These calculated values have been blurred a little, so none is exact.

The approximate DFT (r2SCAN) functional places the unrelaxed work of separation for a crystalline Nb3ScN4 gate on zirconia, with 2 interfacial O atoms per nm² (remark: a learned potential made the glass) at 3.95 J/m².
For a Bi3Ir gate on silica (remark: a learned potential made the glass), we find the approximate DFT (r2SCAN) unrelaxed work of separation to be 0.05 J/m².
We report the approximate DFT (r2SCAN) unrelaxed work of separation for a largely disordered BeTa gate on alumina, with 7 interfacial O atoms per nm² (remark: a learned potential made the glass) as about 2.80 J/m².
Checked the approximate DFT (r2SCAN) unrelaxed work of separation for a crystalline Zr3AlC4 gate on alumina, with 4.5 interfacial O atoms per nm² (remark: a learned potential made the glass) and got about 3.15 J/m².
The approximate r²SCAN+rVV10 functional places the unrelaxed work of separation for monolayer molybdenum disulfide/platinum(111) at about 1.10 J/m².
For the unrelaxed work of separation of monolayer platinum diselenide/ruthenium(0001), approximate r²SCAN+rVV10 yields 1.80 J/m².
Property: unrelaxed work of separation; system: monolayer indium monoselenide/AuIn2(111); approximate r²SCAN+rVV10 value: about 0.2 J/m².
Approximate r²SCAN+rVV10 | monolayer WSSe (Se side down)/rhodium ditelluride | unrelaxed work of separation | about 0.42 J/m²
Turning to a Mo3Ir gate on hafnium oxide (remark: a learned potential made the glass), the approximate DFT (r2SCAN) unrelaxed work of separation amounts to 2.76 J/m².
With exchange and correlation described by approximate DFT (r2SCAN), the unrelaxed work of separation for a largely disordered La3Ni gate on alumina, with 4.5 interfacial O atoms per nm² (remark: a learned potential made the glass) is 3.6 J/m².
Turning to a crystalline Hf3Nb gate on zirconia, with 4.5 interfacial O atoms per nm² (remark: a learned potential made the glass), the approximate DFT (r2SCAN) unrelaxed work of separation amounts to about 3.63 J/m².
In the case of monolayer hafnium disulfide/nickel disilicide (111), the unrelaxed work of separation from approximate r²SCAN+rVV10 is about 0.67 J/m².
Modelling crystalline MoTiN2 on amorphous Al2O3 with 4.5 O/nm² between them (remark: a learned potential made the glass) with approximate DFT (r2SCAN), one finds that the unrelaxed work of separation is about 3.8 J/m².
For reference, the approximate r²SCAN+rVV10 unrelaxed work of separation for monolayer tungsten disulfide/arsenic(0001) is about 0.25 J/m².
For a crystalline Ru3Sc gate on alumina, with 7 interfacial O atoms per nm² (remark: a learned potential made the glass), approximate DFT (r2SCAN) gives the unrelaxed work of separation as about 2.6 J/m².
When monolayer HfSe2 on TiS2 is treated with approximate r²SCAN+rVV10, the unrelaxed work of separation is 0.19 J/m².
System: Ta3Y on amorphous HfO2 (remark: a learned potential made the glass); functional: approximate DFT (r2SCAN); unrelaxed work of separation: about 2.82 J/m².
